Surrogate-model predictions

At the surrogate r2SCAN+rVV10 level, SrSe(100)/CaPtO₃(011) shows an ideal work of separation (W_sep) of 1.15 J m-2.

According to surrogate r2SCAN+rVV10, P213 RuSi(110) on F-43m LiZnP(110) has an ideal work of separation (W_sep) of 1.58 J m-2.

At the surrogate r2SCAN+rVV10 level, BiSe₂(101̄)/rhombohedral InSe(0001) shows an ideal work of separation (W_sep) of 0.24 J m-2.

According to surrogate r2SCAN+rVV10, Pt₂Ge(101̄1)/MgO(100) (remark: this method failed a lab check: work of separation) has an ideal work of separation (W_sep) of 0.94 J m-2.

According to surrogate r2SCAN+rVV10, InI(111)/La₂O₂S(011̄1) has an ideal work of separation (W_sep) of 0.39 J m-2.

At the surrogate r2SCAN+rVV10 level, Cu₃Au(110)/MgBr₂(0001) (remark: this method failed a lab check: work of separation) shows an ideal work of separation (W_sep) of 0.34 J m-2.

At the surrogate r2SCAN+rVV10 level, Cu₃Al(001)/RbSmO₂(101̄4) (remark: this method failed a lab check: work of separation) shows an ideal work of separation (W_sep) of 0.99 J m-2.

According to surrogate r2SCAN+rVV10, MgPd(110)/Au(100) has an ideal work of separation (W_sep) of 2.69 J m-2.

At the surrogate r2SCAN+rVV10 level, Y(0001) deposited on β-NaFeO2-type MgSiN₂(100) (remark: this method failed its lab check) shows a separation work of 2.47 J m-2.

At the surrogate r2SCAN+rVV10 level, Hf(101̄1)/V₃Sb(100) shows an ideal work of separation (W_sep) of 3.77 J m-2.

At the surrogate r2SCAN+rVV10 level, Pmc21 AlGaN2(100) [wurtzite (11-20)] on Aem2 Bi2TeO5(100) shows an ideal work of separation (W_sep) of 1.12 J m-2.

At the surrogate r2SCAN+rVV10 level, Sn(100) on Ti-ended TiB2(0001) (aluminium diboride structure) (remark: this method has passed no lab check, and failed one on pairs that react) shows a separation work of 3.61 J m-2.

At the surrogate r2SCAN+rVV10 level, Gd₂BiO₂(001)/CoSn₂(110) shows an ideal work of separation (W_sep) of 2.22 J m-2.

At the surrogate r2SCAN+rVV10 level, Ta(110) on Ta-ended TaB2(0001) (aluminium diboride structure) (remark: this method has passed no lab check, and failed one on pairs that react) shows a separation work of 5.76 J m-2.

According to surrogate r2SCAN+rVV10, CsICl₂(112̄0)/RbYS₂(0001) has an ideal work of separation (W_sep) of 0.21 J m-2.

At the surrogate r2SCAN+rVV10 level, rhombohedral InSe(0001)/cubic ZrO₂(110) shows an ideal work of separation (W_sep) of 0.53 J m-2.